- RaGe2P2 (P42mc, no. 105), neutral missing Ra atom, Ra-rich limit: ML-DFT (r2SCAN) formation enthalpy 4.2 eV
- Ba5Ti5O14 (P1, no. 1), neutral missing O atom, O-rich limit: ML-r²SCAN+U formation enthalpy 5.9 eV
- Ti3Ge (I-4, no. 82), neutral missing Ti atom, Ti-rich limit: ML-DFT (r2SCAN) formation enthalpy 2.3 eV
- KPt2Au3 (Cmcm, no. 63), neutral missing Pt atom, Pt-rich limit: ML-DFT (r2SCAN) formation enthalpy 0.6 eV
- IrSe2 (P-3m1, no. 164), neutral missing Se atom, Se-rich limit: ML-r²SCAN+rVV10 formation enthalpy 1.9 eV
- CaHf6AgAs3N3 (P-43m, no. 215), neutral missing As atom, As-rich limit: ML-DFT (r2SCAN) formation enthalpy 3.3 eV
- KSr2Ir (R-3m, no. 166), neutral missing Ir atom, Ir-rich limit: ML-DFT (r2SCAN) formation enthalpy 0.4 eV
- ScMoC2 (Pnma, no. 62), neutral missing Sc atom, Sc-rich limit: ML-DFT (r2SCAN) formation enthalpy 5.3 eV
- Bi4TiSi2O12 (I-42d, no. 122), neutral missing O atom, O-rich limit: ML-hybrid DFT (HSE06) formation enthalpy 4.4 eV
- NaTl2Cu2F7 (I4/mmm, no. 139), neutral missing F atom, F-rich limit: ML-DFT (r2SCAN) formation enthalpy 3.4 eV
- K5NaO2Cl2 (C2/c, no. 15), neutral missing Cl atom, Cl-rich limit: ML-DFT (r2SCAN) formation enthalpy 4.9 eV
- Ac2Ti4Sb3 (P-3m1), neutral Ac vacancy, Ac-rich: ML-DFT (r2SCAN) formation enthalpy 2.4 eV
- ScZrAl2 (Pmmm), neutral Al vacancy, Al-rich: ML-DFT (r2SCAN) formation enthalpy 2.4 eV
- YTiNbMo2O12 (Cm), neutral Nb vacancy, Nb-rich: ML-DFT (r2SCAN) formation enthalpy 13.9 eV
- Ag2ZnTiTe3S (Cm, no. 8), neutral missing Zn atom, Zn-rich limit: ML-r²SCAN+rVV10 formation enthalpy 1.9 eV
- Hf3TiRh2 (P4mm, no. 99), neutral missing Rh atom, Rh-rich limit: ML-DFT (r2SCAN) formation enthalpy 2.4 eV
- BaMgSi8O18 (P321, no. 150), neutral missing Si atom, Si-rich limit: ML-DFT (r2SCAN) formation enthalpy 13.4 eV
- Mg2GdPN4 (Pmn21, no. 31), neutral missing N atom, N-rich limit: ML-DFT (r2SCAN) formation enthalpy 3.8 eV
- FeRhIr (Cmcm, no. 63), neutral missing Fe atom, Fe-rich limit: ML-DFT (PBEsol) formation enthalpy 2.2 eV
- VGaO(PO4)2 (P4/ncc, no. 130), neutral missing O atom, O-rich limit: ML-r²SCAN+U formation enthalpy 2.8 eV
- ErCuW2S8 (P2/c, no. 13), neutral missing S atom, S-rich limit: ML-DFT (r2SCAN) formation enthalpy 1.9 eV
- ZrTi3C4 (R-3m), neutral C vacancy, C-rich: ML-DFT (r2SCAN) formation enthalpy 0.5 eV
- Al5Zn3In6Ge3P17 (P1), neutral Ge vacancy, Ge-rich: ML-DFT (r2SCAN) formation enthalpy 2.7 eV
- Mo4Co2C (Fd-3m), neutral Co vacancy, Co-rich: ML-DFT (r2SCAN) formation enthalpy 1.6 eV
- Mg4CdS5 (P3m1, no. 156), neutral missing S atom, S-rich limit: ML-r²SCAN+rVV10 formation enthalpy 3.0 eV
- CaZrIn2Ga2 (P-6m2, no. 187), neutral missing Zr atom, Zr-rich limit: ML-DFT (r2SCAN) formation enthalpy 1.8 eV
- SrCaLaNb2Pt7 (Cmme, no. 67), neutral missing Ca atom, Ca-rich limit: ML-DFT (r2SCAN) formation enthalpy 3.3 eV
- RhGa2Si2 (C2/m, no. 12), neutral missing Ga atom, Ga-rich limit: ML-DFT (r2SCAN) formation enthalpy 0.6 eV
- YRuZn3 (Pm-3m, no. 221), neutral missing Zn atom, Zn-rich limit: ML-DFT (r2SCAN) formation enthalpy 1.5 eV
- RbPdTeO6 (P312, no. 149), neutral missing O atom, O-rich limit: ML-DFT (r2SCAN) formation enthalpy 0.8 eV
- Li3PSe2Te2 (Pmn21), neutral Li vacancy, Li-rich: ML-DFT (r2SCAN) formation enthalpy 2.9 eV
- LiAg7Al8S16 (I-4, no. 82), neutral missing Li atom, Li-rich limit: ML-DFT (r2SCAN) formation enthalpy 3.3 eV